ML estimates (not first-principles results):

CuSb (P6$_{3}$/mmc, no. 194), (11-20)-oriented surface; ML-DFT-r2SCAN; E$_{vac}$ − E$_{F}$ 4.57 eV